Neural-network predictions for known or invented materials (not first-principles results)

With ML-r2SCAN with HSE06 band edges, we obtain for the point defect O$_{\mathrm{P}}$ in AgSrP in P6$_{3}$/mmc, hexagonal (under the most favorable growth conditions for the defect) (remark: further charges may be stable) an energy of defect formation with the Fermi level at the gap centre of 3.16 eV.
Calculations on ZrSe$_{2}$ monolayer contacted by IrO$_{2}$ (110) with ML-r2SCAN+rVV10 yield a rigid work of separation of 0.40 J/m2.